Machine-learning estimates, not calculations

cubic V3Ge(100) with an α-Co2Si(001) overlayer by surrogate r2SCAN+rVV10 => work per unit area to separate the interface into two free surfaces 4.41 J/m²
B1 LuN(100) with a NiAs-type RhTe(10-10) overlayer by surrogate r2SCAN+rVV10 (remark: this method failed a lab check: work of separation) => work per unit area to separate the interface into two free surfaces 0.76 J/m²
ζ-Fe2N-type W2C(010) with a cubic RhSi(110) overlayer by surrogate r2SCAN+rVV10 => work per unit area to separate the interface into two free surfaces 4.01 J/m²
Al(111) bonded to Li2CO3(001) (zabuyelite structure) by surrogate r2SCAN+rVV10 (remark: this method failed a lab check: a work of adhesion's change between two substrates) => reversible work per unit area to separate the interface into two free surfaces 0.34 J/m²
orthorhombic GdScO3(100) with a rock-salt NbN(100) overlayer by surrogate r2SCAN+rVV10 (remark: this method failed a lab check: work of separation) => work per unit area to separate the interface into two free surfaces 2.2 J/m²
P4/nmm InBi(001) on Pm-3m YbIn(110) by surrogate r2SCAN+rVV10 => work per unit area to separate the interface into two free surfaces 1.04 J/m²
Pb(001) on Ca-ended CaSnO3(010) (orthorhombic perovskite structure) by surrogate r2SCAN+rVV10 (remark: this method failed a lab check: a work of adhesion's change between two substrates) => reversible work per unit area to separate the interface into two free surfaces 0.45 J/m²
hexagonal TiB2(0001) with a tetragonal Pt3Ge(112) overlayer by surrogate r2SCAN+rVV10 => work per unit area to separate the interface into two free surfaces 5.69 J/m²